a-HfO2 covered by crystalline NbYN2; ML-r²SCAN (remark: a learned potential made the glass); ideal work of separation with unrelaxed surfaces 2.42 J/m²
a-HfO2 covered by HfTi, with 2 O/nm² at the interface; ML-r²SCAN (remark: a learned potential made the glass); ideal work of separation with unrelaxed surfaces 4.01 J/m²
Fe3Os on amorphous HfO2 with 4.5 O/nm² between them; ML-r²SCAN (remark: a learned potential made the glass); ideal work of separation with unrelaxed surfaces 2.63 J/m²
crystalline RhW on amorphous HfSiO4 with 4.5 O/nm² between them; ML-r²SCAN (remark: a learned potential made the glass); ideal work of separation with unrelaxed surfaces 1.40 J/m²
a-SiO2 covered by FeIr; ML-r²SCAN (remark: a learned potential made the glass); ideal work of separation with unrelaxed surfaces 0.89 J/m²
a-HfO2 covered by crystalline HfTi; ML-r²SCAN (remark: a learned potential made the glass); ideal work of separation with unrelaxed surfaces 4.27 J/m²
PtHf on amorphous ZrO2; ML-r²SCAN (remark: a learned potential made the glass); ideal work of separation with unrelaxed surfaces 3.76 J/m²
a-Al2O3 covered by largely disordered AlPt; ML-r²SCAN (remark: a learned potential made the glass); ideal work of separation with unrelaxed surfaces 2.19 J/m²
a-Al2O3 covered by largely disordered NiTa; ML-r²SCAN (remark: a learned potential made the glass); ideal work of separation with unrelaxed surfaces 3.26 J/m²
a-ZrO2 covered by CaPb3; ML-r²SCAN (remark: a learned potential made the glass); ideal work of separation with unrelaxed surfaces 1.50 J/m²
PtLa on amorphous HfO2; ML-r²SCAN (remark: a learned potential made the glass); ideal work of separation with unrelaxed surfaces 2.69 J/m²
ZrZn on amorphous Al2O3 with 7 O/nm² between them; ML-r²SCAN (remark: a learned potential made the glass); ideal work of separation with unrelaxed surfaces 2.87 J/m²
a-HfSiO4 covered by Lu3Cd; ML-r²SCAN (remark: a learned potential made the glass); ideal work of separation with unrelaxed surfaces 2.99 J/m²
SiMo on amorphous HfO2; ML-r²SCAN (remark: a learned potential made the glass); ideal work of separation with unrelaxed surfaces 1.56 J/m²
a-Al2O3 covered by BaCu; ML-r²SCAN (remark: a learned potential made the glass); ideal work of separation with unrelaxed surfaces 2.09 J/m²
a-SiO2 covered by crystalline Mo3Ru; ML-r²SCAN (remark: a learned potential made the glass); ideal work of separation with unrelaxed surfaces 1.65 J/m²
a-HfO2 covered by crystalline W3Y, with 4.5 O/nm² at the interface; ML-r²SCAN (remark: a learned potential made the glass); ideal work of separation with unrelaxed surfaces 3.50 J/m²
a-ZrO2 covered by Co3Ti, with 7 O/nm² at the interface; ML-r²SCAN (remark: a learned potential made the glass); ideal work of separation with unrelaxed surfaces 3.61 J/m²
a-Al2O3 covered by crystalline Nb3LaN4, with 7 O/nm² at the interface; ML-r²SCAN (remark: a learned potential made the glass); ideal work of separation with unrelaxed surfaces 3.63 J/m²
a-SiO2 covered by CdNb; ML-r²SCAN (remark: a learned potential made the glass); ideal work of separation with unrelaxed surfaces 0.27 J/m²
a-HfO2 covered by Mg3Ba, with 4.5 O/nm² at the interface; ML-r²SCAN (remark: a learned potential made the glass); ideal work of separation with unrelaxed surfaces 2.75 J/m²
a-Al2O3 covered by BaLa; ML-r²SCAN (remark: a learned potential made the glass); ideal work of separation with unrelaxed surfaces 2.50 J/m²
a-HfO2 covered by CuZr, with 7 O/nm² at the interface; ML-r²SCAN (remark: a learned potential made the glass); ideal work of separation with unrelaxed surfaces 3.71 J/m²
a-HfO2 covered by ZrRh; ML-r²SCAN (remark: a learned potential made the glass); ideal work of separation with unrelaxed surfaces 3.23 J/m²
MgY on amorphous HfSiO4 with 4.5 O/nm² between them; ML-r²SCAN (remark: a learned potential made the glass); ideal work of separation with unrelaxed surfaces 2.50 J/m²
Ru3Mn on amorphous HfO2 with 4.5 O/nm² between them; ML-r²SCAN (remark: a learned potential made the glass); ideal work of separation with unrelaxed surfaces 2.28 J/m²
a-HfO2 covered by Sc3Mo; ML-r²SCAN (remark: a learned potential made the glass); ideal work of separation with unrelaxed surfaces 3.91 J/m²
a-ZrO2 covered by crystalline Nb3ZrN4, with 7 O/nm² at the interface; ML-r²SCAN (remark: a learned potential made the glass); ideal work of separation with unrelaxed surfaces 4.50 J/m²
crystalline IrMo on amorphous Al2O3; ML-r²SCAN (remark: a learned potential made the glass); ideal work of separation with unrelaxed surfaces 2.37 J/m²
a-ZrO2 covered by Al; ML-r²SCAN (remark: a learned potential made the glass); ideal work of separation with unrelaxed surfaces 2.11 J/m²
a-Al2O3 covered by MoBi; ML-r²SCAN (remark: a learned potential made the glass); ideal work of separation with unrelaxed surfaces 0.19 J/m²
a-HfO2 covered by crystalline Ta3YN4; ML-r²SCAN (remark: a learned potential made the glass); ideal work of separation with unrelaxed surfaces 1.83 J/m²